- amorphous Ge80Si16Ti4 oxide: ML-r2SCAN+rVV10 (remark: a learned potential made the glass) ΔE_form -1.97 eV per atom
- a-H0.95Ni0.05 (ρ = 2.987 g/cm³): ML-r2SCAN+rVV10 (remark: a learned potential made the glass) ΔE_form 0.16 eV per atom
- a-Si0.51P0.21Zn0.16Al0.12O1.89: ML-r2SCAN+rVV10 (remark: a learned potential made the glass) ΔE_form -2.70 eV per atom
- a-Ti0.55N0.45 (ρ = 2.488 g/cm³): ML-r2SCAN+rVV10 (remark: a learned potential made the glass) ΔE_form -1.53 eV per atom